Values estimated by a neural network for real and hypothetical materials (not simulated directly).

compound & method & grain-boundary segregation free energy ΔG$_{seg}$ [eV] \\
\hline
Pb-doped Rh at 700 K & ML-r2SCAN meta-GGA & -0.9 \\
Tl in Rh at 800 K & ML-r2SCAN meta-GGA & -0.8 \\
S-doped Rh at 450 K & ML-r2SCAN meta-GGA & -1.6 \\
C in Co at 450 K & ML-r2SCAN meta-GGA & -0.7 \\
Hf-doped Ni at 800 K & ML-r2SCAN meta-GGA & -0.9 \\
Se-doped Al at 550 K & ML-r2SCAN meta-GGA & -0.9 \\
As in Mo at 750 K & ML-r2SCAN meta-GGA & -1.2 \\
Ir in Al at 650 K & ML-r2SCAN meta-GGA & -0.6 \\
Cl-doped Ag at 650 K & ML-r2SCAN meta-GGA & -0.5 \\
Au in Cu at 550 K & ML-r2SCAN meta-GGA & -0.3 \\
Mn-doped Ni at 400 K & ML-r2SCAN meta-GGA & -0.2 \\
C in Ni at 750 K & ML-r2SCAN meta-GGA & -0.8 \\
Fe-doped Ag at 800 K & ML-r2SCAN meta-GGA & -0.1 \\
F-doped Au at 400 K & ML-r2SCAN meta-GGA & -0.5 \\
Te-doped Al at 900 K & ML-r2SCAN meta-GGA & -1.1 \\
O-doped Al at 400 K & ML-r2SCAN meta-GGA & -0.4 \\